Estimates, from a fitted model

# ML-estimated band-gap energy [eV]; ML-estimated bulk modulus B [GPa]; ML-estimated Debye temperature [kelvins]
P21/c Rb2S3Te | 2.24 14 150
Ca1.8Mn0.2CoSi2O7 | 4.31 100 490
CoCl1.9S0.1 | 3.58 25 210
Cu1.98Zn0.02SeO5 | 2.54 57 330
Ca0.75Sr2.25Bi1.06N0.97O0.05 | 0.89 50 260
Ba3SnS5 | 2.64 38 220
Rb2Al2P2S9 | 3.43 18 230
Gd0.8LiSe2Tb0.2 | 2.51 45 230
In2Bi3S7I | 1.56 36 190
K2V2H2O7 | 2.87 27 310
LiSnB14 | 2.00 160 990
LiYGaB3O8 | 6.04 130 590
Rb2Bi2Te5Hg | 0.61 21 130
AgBiS0.9O1.1 | 1.50 77 230
Cs3KMo2O6.8Te1.2 | 2.61 22 180
copper(II) stannate (CuSnO3) | 2.73 90 390